Machine-learning estimates, not calculations

At the ML-estimated r2SCAN+rVV10 level, Pt₆Si₅(001) (P2₁/m)/FeAl₃Si₂(001) (Pbcn) shows a work of separation of 3.5 J/m².

At the ML-estimated r2SCAN+rVV10 level, Sb₂Te₃(0001) (R-3m)/SnTe(111) (Fm-3m) shows a work of separation of 0.4 J/m².

At the ML-estimated r2SCAN+rVV10 level, Fm-3m ZrN(100) on Pm-3m VRh3(110) shows a work of separation of 3.5 J/m².

According to ML-estimated r2SCAN+rVV10, PtSi(011) (Pnma)/NaInS₂(10-11) (R-3m) (remark: this method failed a lab check: work of separation) has a work of separation of 0.9 J/m².

According to ML-estimated r2SCAN+rVV10, Co₂FeAl(100) (Fm-3m)/Au(110) (Fm-3m) has a work of separation of 3.5 J/m².

According to ML-estimated r2SCAN+rVV10, Mo₃Te₄(11-20) (R-3)/Cu₆Sn₅(100) (C2/c) has a work of separation of 1 J/m².

At the ML-estimated r2SCAN+rVV10 level, Mg(0001) on N-ended MoN(11−20) (δ-MoN structure) (remark: this method has passed no lab check, and failed one on pairs that react) shows a work of separation of 1.8 J/m².

According to ML-estimated r2SCAN+rVV10, CuI(10-10) (P6₃mc)/Ag₂GeS₃(100) (Cmc2₁) has a work of separation of 0.3 J/m².

According to ML-estimated r2SCAN+rVV10, Pt₂Ge₃(100) (Pnma)/Cu₂ZnSiS₄(010) (Pmn2₁) (remark: this method failed a lab check: work of separation) has a work of separation of 1.2 J/m².

According to ML-estimated r2SCAN+rVV10, P-3m1 Ta2C(0001) on I-42d AgInSe2(103) (remark: this method failed a lab check: work of separation) has a work of separation of 2.8 J/m².

At the ML-estimated r2SCAN+rVV10 level, I41/amd ZrSiO4(100) on R-3m RbDyO2(0001) shows a work of separation of 0.4 J/m².

According to ML-estimated r2SCAN+rVV10, Pt₅Se₄(001) (P2₁/c)/LaScO₃(100) (Pnma) (remark: this method failed a lab check: work of separation) has a work of separation of 0.9 J/m².

At the ML-estimated r2SCAN+rVV10 level, V(110) on Sr-ended SrZrO3(010) (orthorhombic perovskite structure) (remark: this method failed a lab check: a work of adhesion's change between two substrates) shows a work of separation of 1.5 J/m².

At the ML-estimated r2SCAN+rVV10 level, AuSn₄(001) (Ccce)/K₃P(10-10) (P6₃/mmc) (remark: this method failed a lab check: work of separation) shows a work of separation of 1 J/m².

According to ML-estimated r2SCAN+rVV10, Hf₂Si(101) (I4/mcm)/CuCrO₂(1-102) (R-3m) (remark: this method failed a lab check: work of separation) has a work of separation of 2.2 J/m².

At the ML-estimated r2SCAN+rVV10 level, Pnma Pd3B(001) on P213 CoSi(110) shows a work of separation of 3.2 J/m².